Estimated by a model fitted to DFT

{"formula": "monoclinic hafnium(IV) oxide", "sg": "No. 14", "case": "complex formed by an interstitial N atom and B replacing Hf", "xc": "ML-estimated HSE06", "Eb for B_Hf^{-1} + N_i^{+2} -> (B_Hf-N_i)^{+1} (> 0 is attractive) [eV]": 2.75}